Machine-learning estimates for real and hypothetical materials

formula; space group; system; functional; remark; result
V2O3(SeO3)2; P21/c; interstitial H, in the growth that favours it most; ML-r2SCAN+rVV10 with HSE06 band edges; further charges may be stable; formation energy with Fermi level in mid gap -0.3 eV
BaCdSe2; Pmc21; interstitial Se, in the growth that favours it most; ML-r2SCAN+rVV10 with HSE06 band edges; further charges may be stable; formation energy with Fermi level in mid gap 0.9 eV
Ca5MgTe6; C2/m; La_Ca, in the growth limit that most favours this defect; ML-r2SCAN+rVV10 with HSE06 band edges; further charges may be stable; formation energy with Fermi level in mid gap -0.3 eV
ordered In0.875Al0.125Sb; F-43m; H_i; an ML model of the study of a defect (r2SCAN+rVV10, against HSE06's band edges); further charges may be stable; defect's formation energy in mid-gap, under the growth that favours it 1.8 eV
δ-SrSiO3; -; N_O, in the growth limit that most favours this defect; ML-r2SCAN with HSE06 band edges; further charges may be stable; formation energy with Fermi level in mid gap 1.5 eV
V2O5; Cc; Cl on O's site, in the growth that favours it most; ML-r2SCAN with HSE06 band edges; further charges may be stable; formation energy with Fermi level in mid gap 0.2 eV
AgGaGeS4; I-4; Fe_Ga, in the growth limit that most favours this defect; ML-r2SCAN with HSE06 band edges; further charges may be stable; formation energy with Fermi level in mid gap 0.3 eV
BaS2; C2/c; Cu_i, in the growth limit that most favours this defect; ML-r2SCAN+rVV10 with HSE06 band edges; further charges may be stable; formation energy with Fermi level in mid gap 1.2 eV
CaI2·2H2O; C2/m; Va_Ca, in the growth limit that most favours this defect; ML-r2SCAN with HSE06 band edges; further charges may be stable; formation energy with Fermi level in mid gap 1.2 eV
Bi14Mo5O36; C2; Zr_i; an ML model of the study of a defect (r2SCAN, against HSE06's band edges); further charges may be stable; defect's formation energy in mid-gap, under the growth that favours it 1.5 eV
ZnSiO3; R-3; H_i, in the growth limit that most favours this defect; ML-r2SCAN with HSE06 band edges; further charges may be stable; formation energy with Fermi level in mid gap 1.3 eV
CaTiGe2O7; C2; O vacancy; an ML model of the study of a defect (r2SCAN, against HSE06's band edges); further charges may be stable; defect's formation energy in mid-gap, under the growth that favours it -0.2 eV